Surrogate-model predictions for possibly hypothetical materials

ML-r2SCAN+rVV10 gives CdBrCl in Ima2, no. 46 an electron effective mass of 0.34 m_e.
ML-DFT-PBEsol gives SrCoPdAs<sub>2</sub> (strontium cobalt palladium arsenide) in I-4m2, no. 119 a resistivity at 300 K of 48 μΩ cm.
ML-r2SCAN with HSE06's shift gives Ge<sub>0.14</sub>Sb<sub>0.08</sub>Te<sub>0.73</sub>S<sub>0.05</sub> glass (remark: a learned potential made the glass; this method failed a lab check) a predicted Tauc gap of 0.60 eV.
ML-r2SCAN+U gives K<sub>2</sub>Ti<sub>4</sub>O<sub>9</sub> (potassium titanium oxide) in C2/c, no. 15 a predicted band gap of 3.69 eV.
ML-DFT-r2SCAN predicts that Zr6GaFe9Pd2 in Pmna has a plasma frequency of 2.14 eV.
ML-r2SCAN+rVV10 predicts that bilayer NiI2 (remark: this method failed a lab check) has a work of separation of 0.228 J/m².
ML-r2SCAN+rVV10 predicts that Pm-3m PrCd(110) on P63mc AlN(10-10), fit 3 (remark: this method failed a lab check) has a work of separation of 1.95 J/m².
ML-r2SCAN+rVV10 gives P63/mmc MoSe2(0001) on I4/mcm Ta5Ge3(110) (remark: this method failed a lab check) a work of separation of 1.42 J/m².